# Neural-network predictions for real and hypothetical materials

Calculations on C16H10Br2F4O2 in P-1 with ML-r2SCAN+rVV10 yield a hole mass of 6.8 m_e.
With ML-r2SCAN+rVV10 on a learned potential's paths, we obtain for Te hopping between interstitial positions in cubic ordered Mg$_{0.25}$Zn$_{0.75}$Te in P$\bar{4}$3m (path: the easiest) a migration barrier of 0.17 eV.
With ML-HSE06 + SOC, we obtain for InP$_{1-x}$Sb$_x$ (x = 0.0625)/In$_{0.25}$Al$_{0.75}$As$_{0.8125}$Sb$_{0.1875}$ (substrate: InAs(001)) (remark: this method failed a lab check) a hole barrier from the first layer into the second of -0.14 eV.
With ML-DFT-r2SCAN, we obtain for the (111) surface of SrHgSn in F-43m a surface energy of 0.58 J/m2.